Neural-network predictions for possibly hypothetical materials (not calculations):

We ran ML-HSE06 hybrid DFT on Ti₉NbAsRu₆O₃₈ (P4/n) and found that its V/N is 11.2 A^3/atom.